Hf7ZrO16 (P-42m), zirconium vacancy (V_Zr) by ML-r2SCAN with HSE06 band edges (remark: further charges may be stable) => (0/−) acceptor level above the valence band 1.7 eV
CaTiSi2Se6 (R3), selenium vacancy (V_Se) by ML-DD-RSH-CAM (remark: further charges may be stable) => (0/−) acceptor level above the valence band 2.0 eV
Ge3O4 (P42/mbc), substitutional nitrogen on the oxygen site (N_O) by ML-r2SCAN with HSE06 band edges (remark: further charges may be stable) => (0/−) acceptor level above the valence band 0.7 eV
BeZnSn2As4 (I-4), substitutional manganese on the tin site (Mn_Sn) by ML-DFT-HSE06 (remark: further charges may be stable) => (0/−) acceptor level above the valence band 0.1 eV
Y4InAu3S12 (P-31m), native gold interstitial (Au_i) by ML-DFT-HSE06 (remark: further charges may be stable) => (0/−) acceptor level above the valence band 1.7 eV
YCuTe2 (P3m1), N on Te's site by ML-r2SCAN+rVV10 with HSE06 band edges (remark: further charges may be stable) => (0/−) acceptor level above the valence band 0.0 eV
Ca2In2P3 (C2/c), substitutional magnesium on the indium site (Mg_In) by ML-r2SCAN with HSE06 band edges (remark: further charges may be stable) => (0/−) acceptor level above the valence band 0.0 eV
MgS4Tb2 (Cmc21, no. 36), Co incorporated on the Tb sublattice by ML-r2SCAN with HSE06 band edges (remark: further charges may be stable; 4f levels left out) => (0/−) acceptor level above the valence band 0.8 eV
KTlHgS2 (P2/c), potassium vacancy (V_K) by ML-DFT-HSE06 (remark: further charges may be stable) => (0/−) acceptor level above the valence band 0.2 eV
Zn2Si2As3P (C2), substitutional lithium on the zinc site (Li_Zn) by ML-DD-RSH-CAM (remark: further charges may be stable) => (0/−) acceptor level above the valence band 0.0 eV
Cs3RbBr4 (Cmmm), substitutional selenium on the bromine site (Se_Br) by ML-DFT-HSE06 (remark: further charges may be stable) => (0/−) acceptor level above the valence band 2.6 eV
InGaN2 (Pmc21), substitutional carbon on the nitrogen site (C_N) by ML-DFT-HSE06 (remark: further charges may be stable) => (0/−) acceptor level above the valence band 0.7 eV
AlPaGeO6 (P-31c), native oxygen interstitial (O_i) by ML-DFT-HSE06 (remark: further charges may be stable) => (0/−) acceptor level above the valence band 2.7 eV
SrO3 (Aea2), substitutional nitrogen on the oxygen site (N_O) by ML-DFT-HSE06 (remark: further charges may be stable) => (0/−) acceptor level above the valence band 3.1 eV
Np9ScInSe18 (Cmc21), antisite selenium on the indium sublattice (Se_In) by ML-r2SCAN+rVV10 with HSE06 band edges (remark: further charges may be stable) => (0/−) acceptor level above the valence band 0.6 eV
BaCN2 (I-4m2), native nitrogen interstitial (N_i) by ML-DFT-HSE06 (remark: further charges may be stable) => (0/−) acceptor level above the valence band 2.1 eV
Zr3CO8 (P-43m), substitutional aluminum on the carbon site (Al_C) by ML-r2SCAN with HSE06 band edges (remark: further charges may be stable) => (0/−) acceptor level above the valence band 0.9 eV
SrMg4O5 (I4), antisite strontium on the magnesium sublattice (Sr_Mg) by ML-r2SCAN with HSE06 band edges (remark: further charges may be stable) => (0/−) acceptor level above the valence band 5.5 eV
AgPS (Pnma), substitutional nitrogen on the sulfur site (N_S) by ML-DD-RSH-CAM (remark: further charges may be stable) => (0/−) acceptor level above the valence band 0.2 eV
Zn2TeSe (R3m), substitutional nitrogen on the tellurium site (N_Te) by ML-r2SCAN+rVV10 with HSE06 band edges (remark: further charges may be stable) => (0/−) acceptor level above the valence band 0.0 eV
Li3BO3 (P21/c), substitutional carbon on the oxygen site (C_O) by ML-r2SCAN with HSE06 band edges (remark: further charges may be stable) => (0/−) acceptor level above the valence band 3.9 eV
CdInPSe (R3m), antisite phosphorus on the selenium sublattice (P_Se) by ML-r2SCAN with HSE06 band edges (remark: further charges may be stable) => (0/−) acceptor level above the valence band 0.1 eV
Cu2CdSiTeSe3 (Cm), substitutional iron on the cadmium site (Fe_Cd) by ML-DD-RSH-CAM (remark: further charges may be stable) => (0/−) acceptor level above the valence band 1.8 eV
SrLuCuSeS2 (Cmcm), substitutional lanthanum on the sulfur site (La_S) by ML-DD-RSH-CAM (remark: further charges may be stable) => (0/−) acceptor level above the valence band 2.2 eV